Formula, Theory, Remark, Work of separation W_sep [J/m²]
2L-Sb2AsS2, ML-r2SCAN+rVV10, this method failed a lab check, 0.388
2L-Mo2SbTe2, ML-r2SCAN+rVV10, this method failed a lab check, 0.371
bilayer Ni2SbTe2, ML-r2SCAN+rVV10, this method failed a lab check, 0.423
2L-(IO)2SeO4, ML-r2SCAN+rVV10, this method failed a lab check, 0.385
2L-ZrHfS4, ML-r2SCAN+rVV10, this method failed a lab check, 0.274
2L-MgS3, ML-r2SCAN+rVV10, this method failed a lab check, 0.292
2L-VSiTe3, ML-r2SCAN+rVV10, this method failed a lab check, 0.290
bilayer SnPS3, ML-r2SCAN+rVV10, this method failed a lab check, 0.241
bilayer KNbI6, ML-r2SCAN+rVV10, this method failed a lab check, 0.235
2L-Zr5P2Te4, ML-r2SCAN+rVV10, this method failed a lab check, 0.381
2L-RhCoTe4, ML-r2SCAN+rVV10, this method failed a lab check, 0.752
2L-Sr3Fe2Se5Br2, ML-r2SCAN+rVV10, this method failed a lab check, 0.299
2L-NiS, ML-r2SCAN+rVV10, this method failed a lab check, 0.454
2L-SiP, ML-r2SCAN+rVV10, this method failed a lab check, 0.255
bilayer BaPSe3, ML-r2SCAN+rVV10, this method failed a lab check, 0.252
bilayer PdS3, ML-r2SCAN+rVV10, this method failed a lab check, 0.373
2L-TaFeTe4, ML-r2SCAN+rVV10, this method failed a lab check, 0.360
2L-NaTc2O4F7, ML-r2SCAN+rVV10, this method failed a lab check, 0.285
2L-CuC2Se2O6F6, ML-r2SCAN+rVV10, this method failed a lab check, 0.202
2L-AgIrP2S6, ML-r2SCAN+rVV10, this method failed a lab check, 0.289
2L-Nb3SeBr7, ML-r2SCAN+rVV10, this method failed a lab check, 0.249
2L-SnCl2, ML-r2SCAN+rVV10, this method failed a lab check, 0.247
AlSe bilayer (space group No. 194), ML-r2SCAN+rVV10, this method failed a lab check, 0.224
bilayer PdSe2S6, ML-r2SCAN+rVV10, this method failed a lab check, 0.286
bilayer AlBr3, ML-r2SCAN+rVV10, this method failed a lab check, 0.166
2L-YAsS4, ML-r2SCAN+rVV10, this method failed a lab check, 0.228
2L-PbBi2Te4, ML-r2SCAN+rVV10, this method failed a lab check, 0.307
bilayer TaTeS, ML-r2SCAN+rVV10, this method failed a lab check, 0.362
2L-AgZrCl4, ML-r2SCAN+rVV10, this method failed a lab check, 0.222
2L-CrPSe3, ML-r2SCAN+rVV10, this method failed a lab check, 0.287
bilayer Ni2PS2, ML-r2SCAN+rVV10, this method failed a lab check, 0.382
2L-Zr2AsTe2, ML-r2SCAN+rVV10, this method failed a lab check, 0.359